Machine-learning estimates for possibly hypothetical materials (not simulated directly).

Task: estimate the ML-r²SCAN result for NbCoTi2 [R-3m].
Answer: modulus of rigidity 56 GPa

Task: estimate the ML-r2SCAN+rVV10 result for NaSnSbTe$_3$ [C2/m].
Answer: modulus of rigidity 20 GPa

Q: What does ML-r²SCAN give for Ca9Y2Cr2Rh3C16 [Immm]?
A: The modulus of rigidity is 51 GPa.

Task: estimate the ML-r2SCAN+rVV10 result for Hf7Mg2Si3Au6 [R3m].
Answer: modulus of rigidity 59 GPa

Q: What does ML-r²SCAN give for BaLaGa$_3$O$_7$ [Cmm2]?
A: The modulus of rigidity is 44 GPa.

Q: What does ML-r2SCAN+rVV10 give for RbRh$_4$Ge$_3$ [P4/mmm]?
A: The modulus of rigidity is 36 GPa.

Task: estimate the ML-r2SCAN+rVV10 result for HfO$_4$F [P$\bar{1}$].
Answer: modulus of rigidity 33 GPa

Task: estimate the ML-r2SCAN+rVV10 result for Ho$_3$AsSeS [C2/m].
Answer: modulus of rigidity 56 GPa

Task: estimate the ML-r2SCAN+rVV10 result for Sr$_2$Bi$_2$ZnTi$_3$O$_{12}$ [Cm].
Answer: modulus of rigidity 51 GPa

Q: What does ML-r²SCAN give for Hf$_6$CuPt [P3m1]?
A: The modulus of rigidity is 44 GPa.

Task: estimate the ML-r2SCAN+rVV10 result for KPbTe2 [I4/mcm].
Answer: modulus of rigidity 11 GPa

Task: estimate the ML-r²SCAN result for Ti$_5$NbZn$_2$ [I4/mmm].
Answer: modulus of rigidity 44 GPa